Predictions of a model fitted to DFT for materials that may not exist (not simulated directly):

[ML-DFT-r2SCAN] WNi₆Al (P4/mmm): longitudinal sound speed = 6.02 km/s
[ML-DFT-r2SCAN] BaLaIn5Ga5Co2 (P4mm): longitudinal sound speed = 3.95 km/s
[ML-DFT-r2SCAN] GePd₂Sn (Cmcm): longitudinal sound speed = 4.32 km/s
[ML-r²SCAN+rVV10] Mg8H4CuN2O4 (Pnma): longitudinal sound speed = 8.46 km/s
[ML-DFT-r2SCAN] SnLaRh₂ (P4/mmm): longitudinal sound speed = 4.01 km/s
[ML-r²SCAN+rVV10] RbLaCdTe₃ (Cmcm): longitudinal sound speed = 2.54 km/s
[ML-r²SCAN+U] La₆Co₅Pt₃Rh₆O₃₀ (P4bm): longitudinal sound speed = 5.76 km/s
[ML-DFT-r2SCAN] Ti₁₃In₃ (Amm2): longitudinal sound speed = 5.47 km/s